Estimated by a model fitted to DFT

A Cl_N-Niᵢ pair in sinoite (disilicon dinitride oxide) was studied in ML-estimated HSE06 hybrid DFT (remark: shallow levels aren't counted), where its (2+/3+) CTL above the VBM equals 0.54 eV.